Values estimated by a neural network.

* Co4P4PdPt3 (space group P321): ML-DFT (r2SCAN) formation energy -0.4 eV per atom
* Na2AgRu3O15 (space group P21212): ML-r2SCAN+rVV10 formation energy -0.8 eV per atom
* CsKZn₂As₂ (space group P3̄m1, trigonal): ML-r2SCAN+rVV10 formation energy -0.6 eV per atom
* MgPd₃Si₈ (space group Pm3̄m, cubic): ML-DFT (r2SCAN) formation energy -0.1 eV per atom